Estimates only: a machine-learned model predicted what each named method would give, and no value below is a calculation or measurement. Some random noise has been added.

ML-DFT-r2SCAN predicts the interface segregation energy (lowest-energy interface site minus semiconductor bulk site) for a substitutional sulfur atom at the ErS (relaxed from COD 1527342)/Si(111) interface (remark: an idealized interface) to be -2.4 eV.
With the ML-DFT-r2SCAN functional, the interfacial dopant segregation energy for gold at an interstitial site at the interface that Si(001) forms with Hf0.6Mg0.4O1.6 (remark: an idealized interface; a learned potential made the glass) works out to -2.0 eV.
Here the segregation energy per atom (most stable interface position minus a position inside the semiconductor) for selenium on a host lattice site at an interface site in the Cr/Ge(001) stack (remark: an idealized interface) is given by ML-DFT-r2SCAN as about -2.48 eV.
The ML-DFT-r2SCAN functional places the minimum segregation energy (interface minus semiconductor interior, at the most favourable site) for substitutional germanium on the Si site at the junction of Mo2C (ζ-Fe2N type) and Si(110) (remark: an idealized interface) at about 0.1 eV.
In the case of the Ni_i defect located at the Si(111)/HfN (rock salt) boundary (remark: an idealized interface), the dopant segregation energy (positive if the dopant prefers the semiconductor interior to every interface site) from ML-DFT-r2SCAN is -1.1 eV.
Note on substitutional arsenic on the Si site in the interfacial region of SnO2/Si(001) (remark: an idealized interface; a learned potential made the glass): dopant segregation energy (best interface site relative to the semiconductor interior, negative if the interface is preferred) with ML-DFT-r2SCAN is -0.9 eV.
Within ML-DFT-r2SCAN, the segregation energy per dopant atom for substitutional sulfur at the buried interface of In0.8Nb0.2O1.7-covered Si(001) (remark: an idealized interface; a learned potential made the glass) comes to about -0.8 eV.
Evaluating the interfacial segregation energy (energy at the preferred interface site, taking the semiconductor interior as zero) for an interface between Sc2Pt and Si(111) containing the sulfur-on-Si substitution (remark: an idealized interface) with ML-DFT-r2SCAN gives about -1.84 eV.
If ML-DFT-r2SCAN is used for a single gold interstitial at the plane of contact between Nb and Si(110) (remark: an idealized interface), the resulting bulk-to-interface segregation energy is -3.1 eV.
The predicted interface segregation energy (lowest-energy interface site minus semiconductor bulk site) for interstitial zirconium at the Gd3Si5/Si(110) interface (remark: an idealized interface), using ML-DFT-r2SCAN, is -2.71 eV.
For substitutional selenium on the Si site at the interface of SiGe(110) with an overlayer of Re (remark: an idealized interface), ML-DFT-r2SCAN gives the interfacial dopant segregation energy as -2.4 eV.
For the lithium interstitial at the buried interface of Sr5Ge3-covered Si(110) (remark: an idealized interface), the ML-DFT-r2SCAN dopant segregation energy (best interface site relative to the semiconductor interior, negative if the interface is preferred) is -0.4 eV.
In ML-DFT-r2SCAN, the interfacial segregation energy associated with one arsenic atom in place of a host Ge atom located at the Ge(110)/Hf (hcp) boundary (remark: an idealized interface) is -1.05 eV.
Turning to an extra iron atom between lattice sites at the buried interface of Cr3Si-covered Si(110) (remark: an idealized interface), the ML-DFT-r2SCAN segregation energy (dopant energy at the best interface site minus that inside the semiconductor) amounts to -2.6 eV.
ML-DFT-r2SCAN predicts the interfacial segregation energy (energy at the preferred interface site, taking the semiconductor interior as zero) for interstitial gold at the boundary between Si(001) and a film of RhGe (remark: an idealized interface) to be about -2.51 eV.
